Output of a DFT surrogate for real and hypothetical materials (not simulated directly)

Q: What does ML-HSE06 with spin–orbit coupling give for the In0.9375Ga0.0625As0.125P0.875/Zn0.75Mg0.25S0.3125Te0.6875 heterojunction, coherently strained to (001)-oriented InP (remark: this method failed a lab check)?
A: The VBO (first layer relative to the second layer) is -0.1 eV.

Task: estimate the ML-r2SCAN result for an isolated Rh solute atom in tantalum [P63/mmc].
Answer: solution enthalpy referenced to the pure solute element -1.2 eV

Task: estimate the ML-r2SCAN+rVV10 result for Ag3 Ca3 Te10 Y3 Zn1 [P21/m] (remark: without LO-TO splitting).
Answer: maximum zone-center phonon frequency (no LO-TO splitting) 212 cm^-1

Task: estimate the ML-r2SCAN result for the (1-20) Cu5 Mg5 Mo6 O36 Zn8 surface [P-1].
Answer: valence band maximum below the vacuum level 6.3 eV

Task: estimate the ML-r2SCAN with HSE06 band edges result for NbC/Ge(111) (remark: this method failed a lab check).
Answer: n-type SBH 0.5 eV

Q: What does ML-HSE06+D3 give for N2 Na1 P1 [I-42d]?
A: The predicted VBM–CBM gap is 5.7 eV.

Task: estimate the ML-r2SCAN with HSE06's shift result for amorphous Sr58Hf21Mg14Al7 oxide (remark: a learned potential made the glass; this method failed a lab check).
Answer: predicted Tauc optical gap 4.8 eV

Q: What does ML-r2SCAN give for amorphous SiO2/HfO2 with an oxide layer of 75% Ac and 25% Ta (remark: a learned potential made the glass; this method failed a lab check; the HfO2 is largely crystalline)?
A: The Vt shift is -0.50 V.

Task: estimate the ML-HSE06 with spin–orbit coupling result for the AlGaSb (25% Al)/InAlAs (81.25% In) heterojunction, coherently strained to (001)-oriented Al0.3125Ga0.6875Sb (remark: this method failed a lab check).
Answer: CBO (second layer relative to the first layer) -0.9 eV

Task: estimate the ML-r2SCAN result for Rb2CaZnF6 (rubidium calcium zinc fluoride) [Fm-3m] (remark: without LO-TO splitting).
Answer: maximum zone-center phonon frequency (no LO-TO splitting) 483 cm^-1

Task: estimate the ML-r2SCAN+U result for the (10-1) surface of Ca2CrSnO6 (calcium chromium tin oxide) [P21/c].
Answer: E_surf 1.3 J/m2

Q: What does ML-r2SCAN give for Zr2Sc2Sn intermetallic [P42/nmc]?
A: The formation energy per atom is -0.3 eV/atom.